ML-DFT (r2SCAN) predicts that LiV3Co4Sb4 [I-42m] has a high-frequency dielectric constant ε∞ of 23.9.
ML-hybrid DFT (HSE06) gives Sr3Ge2Si2Te [P21] a high-frequency dielectric constant ε∞ of 8.7.
ML-DFT (r2SCAN) predicts that FrRb(O2)2 [C2/m] has a high-frequency dielectric constant ε∞ of 2.72.
ML-DFT (r2SCAN) gives Na2Nb2GeS6 [Cc] a r2SCAN-calculated ε_inf of 9.1.
ML-DFT (r2SCAN) gives ferrous niobate (FeNb2O6) [P21/c] a r2SCAN-calculated ε_inf of 6.66.
ML-hybrid DFT (HSE06) gives Sr2ZnF6 [Fm-3m] a high-frequency dielectric constant ε∞ of 2.19.
ML-HSE06, on the structure from r2SCAN+U+rVV10 gives zinc tetraborate (ZnB4O7) [Cmcm] a HSE06 electronic dielectric constant of 3.05.
ML-DFT (r2SCAN) gives BiAl3O6 [Cmmm] a r2SCAN-calculated ε_inf of 4.32.